# Approximate values from a learned model (not first-principles results)

ML-r2SCAN gives Hf3Pb (P21/m) an estimated E_g of 0.00 eV.
ML-HSE06 gives O on P's site in Sr3P4 (Fdd2) (remark: further charges may be stable) a (0/−) CTL above the VBM of 0.84 eV.
ML-r2SCAN predicts that the (0001) surface of RbSrZn2(BO3)2F (P-31c) has a specific surface energy of 0.33 J/m2.
ML-r2SCAN predicts that the (100) surface of PTeO5 (P-1) has a specific surface energy of 0.39 J/m2.